Estimates, from a fitted model

For each compound: ML-estimated relative permittivity; ML-estimated Debye temperature [kelvin]; ML-estimated band gap energy [eV]
MgMnO2 (Fm-3m) = 12.8, 670, 4.27
CuZr2O5 = 19.1, 480, 2.55
VH8CBr3O3 = 4.48, 230, 2.75
BrMoO4Yb = 10.2, 270, 2.97
Sn0.95Zr0.05Se = 46.3, 200, 0.82
Li9Ho3Al6H2O19 = 9.2, 560, 6.59
BaRu(GeO3)3 = 9.5, 370, 2.56
HClO3 = 5.0, 240, 7.82
NBr3 = 4.89, 120, 2.75
Ba2RhZrI6 = 11.5, 130, 1.17
Ag0.08Te0.92 = 50.0, 150, 0.55
Al0.855Tl0.145N = 11.1, 690, 3.84
sodium cobalt silicate = 7.2, 470, 3.68
Li4.05Ga0.95TeO6 = 11.7, 560, 4.73
NaBiMoTeO8 = 25.5, 320, 2.93
AsSbTeSe2 = 162, 190, 0.60